Please note that all values here are machine-learned estimates of the indicated method's results, not actual calculations or measurements. Some random noise has been added.

System: the amorphous Al2O3/Si3Ge(001) heterointerface hosting a single Te atom replacing Si (remark: an idealized interface; a learned potential made the glass); functional: ML-predicted r2SCAN; segregation energy (final minus initial energy as the dopant leaves the semiconductor interior for the best interface site): -1.69 eV.
In ML-predicted r2SCAN, the segregation energy (negative when the best interface site is more stable than a site inside the semiconductor) associated with one S atom in place of a host Ge atom at the buried interface of WSi2 (MoSi2 type)-covered Ge(110) (remark: an idealized interface) is -2.5 eV.
In this work, the interfacial segregation energy (energy at the preferred interface site, taking the semiconductor interior as zero) for Zn at a site normally held by Si located at the Si(111)/Zn boundary (remark: an idealized interface) at the ML-predicted r2SCAN level is -1.4 eV.
Checked the ML-predicted r2SCAN segregation energy for Er on Si(001) with substitutional Zn on the Si site at the interface (remark: an idealized interface) and got -1.81 eV.
Method: ML-predicted r2SCAN; property: interface segregation energy (lowest-energy interface site minus semiconductor bulk site); structure: P substituting for Si at the interface of Si(001) with an overlayer of CaAl2 (remark: an idealized interface); value: -1.5 eV.
